Machine-learning estimates, not calculations

| Compound | Method | Remark | Work of separation [J/m^2] |
|---|---|---|---|
| cubic Au (111)/cubic Cs2GeF6 (111) interface | surrogate r2SCAN+rVV10 | this method failed a lab check: work of separation | 0.27 |
| Ce (111) on a HfN (110) substrate | surrogate r2SCAN+rVV10 | this method has passed no lab check, and failed one on pairs that react | 3.53 |
| tetragonal TaAs (101)/cubic MgPd (110) interface | surrogate r2SCAN+rVV10 | - | 2.32 |
| I4/mcm Ta2Ni(110) on P63/mmc V2AlC(0001) | surrogate r2SCAN+rVV10 | - | 5.68 |
| cubic Ti3AlN (100)/cubic Ba3SnO (100) interface | surrogate r2SCAN+rVV10 | - | 1.45 |
| orthorhombic Ti6Ge5 (011)/hexagonal LaSeF (10-10) interface | surrogate r2SCAN+rVV10 | this method failed a lab check: work of separation | 0.89 |
| I-42d CuInS2(110) on I-42d CuAlSe2(110) | surrogate r2SCAN+rVV10 | - | 1.31 |
| Pm-3m MgAu(100) on Fdd2 Sr3As4(110) | surrogate r2SCAN+rVV10 | this method failed a lab check: work of separation | 1.2 |
| orthorhombic Ni2Si (001)/tetragonal MnAl (001) interface | surrogate r2SCAN+rVV10 | - | 4.11 |
| hexagonal Zr (10-11)/cubic YNi2 (111) interface | surrogate r2SCAN+rVV10 | - | 3.36 |
| cubic Ti3InN (110)/tetragonal ZrGeO4 (001) interface | surrogate r2SCAN+rVV10 | this method failed a lab check: work of separation | 3.15 |
| P6/mmm TaB2(10-11) on F-43m GaSb(110) | surrogate r2SCAN+rVV10 | this method failed a lab check: work of separation | 1.22 |
| P-3m1 SnS2(0001) on Pm-3m CsBr(100) | surrogate r2SCAN+rVV10 | - | 0.16 |
| orthorhombic RuB2 (100)/cubic InSb (110) interface | surrogate r2SCAN+rVV10 | this method failed a lab check: work of separation | 1.35 |
| Cu (001) on a VC (110) substrate | surrogate r2SCAN+rVV10 | this method has passed no lab check, and failed one on pairs that react | 3.77 |
| tetragonal TiAl3 (101)/tetragonal Na2HgO2 (001) interface | surrogate r2SCAN+rVV10 | this method failed a lab check: work of separation | 1.27 |
| hexagonal Zr3Al3C5 (0001)/cubic BAs (111)A interface | surrogate r2SCAN+rVV10 | this method failed a lab check: work of separation | 2.62 |
| hexagonal Cd (10-11)/rhombohedral HgIn (11-20) interface | surrogate r2SCAN+rVV10 | - | 1.17 |
| La (111) on a Ta2Si (112) substrate | surrogate r2SCAN+rVV10 | this method has passed no lab check, and failed one on pairs that react | 2.92 |
| trigonal Co2AlSi2 (01-11)/cubic LaRu2 (110) interface | surrogate r2SCAN+rVV10 | - | 3.67 |
| Ta(110) on GaPO4(01−12) (berlinite structure) | surrogate r2SCAN+rVV10 | this method failed a lab check: a work of adhesion's change between two substrates | 2.31 |
| tetragonal RbN3 (112)/orthorhombic AlO2H (100) interface | surrogate r2SCAN+rVV10 | - | 0.38 |
| cubic CdS (110)/orthorhombic CaPtO3 (110) interface | surrogate r2SCAN+rVV10 | - | 1.18 |
| hexagonal Cr2AlC (10-10)/trigonal SrZn2As2 (10-11) interface | surrogate r2SCAN+rVV10 | this method failed a lab check: work of separation | 0.97 |